Machine-learning estimates, not calculations

Al occupying one Hf site with Se at a site normally held by O as its nearest neighbour in HfZrO4 [Pc] (an ordered alloy) was studied in estimated HSE06 (remark: shallow levels aren't counted), where its E(+5/+3) − E_VBM equals 1.25 eV.
Ga on Be's site next to La on Be's site in wurtzite BeO was studied in ML-estimated HSE06 (remark: shallow levels aren't counted), where its -2/-4 thermodynamic level (from VBM) equals 9.42 eV.
Within estimated HSE06, Sb on Al's site next to interstitial Ni in 2H-AlN (remark: shallow levels aren't counted) is found to have an energy of the +3/+2 transition above the valence band top of 1.04 eV.
The Y_Mo substitutional defect as a nearest neighbour of substitutional B on the Mo site in 2H-MoS2 [P63/mmc] was studied in ML-predicted HSE06 (remark: shallow levels aren't counted), where its -2/-3 ionization level above the VBM equals 1.13 eV.
A nearest-neighbor pair of substitutional In on the Hf sublattice and a Be_Hf substitution in monoclinic HfO2 [P21/c] was studied in ML-HSE06 (remark: shallow levels aren't counted), where its location of ε(+1/0) above the valence band edge equals 0.64 eV.
Within surrogate HSE06, a single S atom replacing O adjacent to O substituting for Zn in wurtzite ZnO (remark: shallow levels aren't counted) is found to have a thermodynamic +1/0 level above the valence band of 1.12 eV.
Within ML-predicted HSE06, a single C atom replacing O as a nearest neighbour of the Ga_O substitutional defect in alpha-quartz SiO2 [P3221] (remark: shallow levels aren't counted) is found to have a thermodynamic charge transition level (+2/+1) from the valence band of 1.98 eV.
A nickel atom at an interstitial site next to an extra, interstitial silicon atom in silicon was studied in ML-estimated HSE06 (remark: shallow levels aren't counted), where its E(+2/0) − E_VBM equals 0.49 eV.
Within ML-HSE06, a complex of Be on the In sublattice and the Co_i defect at nearest-neighbour separation in zinc-blende InP [F-43m] (remark: shallow levels aren't counted) is found to have a ε(+1/0) − E_V of 0.69 eV.
Within ML-HSE06, Al substituting for Ge next to substitutional Zn on the Ge sublattice in diamond-cubic Ge [Fd-3m] (remark: shallow levels aren't counted) is found to have a -1/-2 thermodynamic level (from VBM) of 0.28 eV.
The first-neighbour pair formed by In at a site normally held by Ga and the Li_Ga substitutional defect in zinc-blende GaAs was studied in ML-predicted HSE06 (remark: shallow levels aren't counted), where its 0/-1 thermodynamic level (from VBM) equals 0.09 eV.
A complex of Sc replacing a Ga atom and a C interstitial in wurtzite GaN was studied in surrogate HSE06 (remark: shallow levels aren't counted), where its transition level above valence band (0/-1) equals 2.79 eV.
I replacing a N atom next to a Fe interstitial in β-Si3N4 was studied in ML-estimated HSE06 (remark: shallow levels aren't counted), where its ε(-1/-2) referenced to the valence band edge equals 5.11 eV.
Within surrogate HSE06, a complex of one F atom in place of a host C atom and F on the C sublattice at nearest-neighbour separation in 4H-SiC (remark: shallow levels aren't counted) is found to have a transition level for +2/0 relative to the VBM of 2.15 eV.
A complex of one Ta atom in place of a host Al atom and a single Br atom replacing O at nearest-neighbour separation in α-Al2O3 was studied in ML-HSE06 (remark: shallow levels aren't counted), where its -1/-2 thermodynamic level (from VBM) equals 7.44 eV.
Ru at a C site next to Si on the C site in diamond was studied in ML-predicted HSE06 (remark: shallow levels aren't counted), where its +2/+1 level relative to the VBM equals 2.14 eV.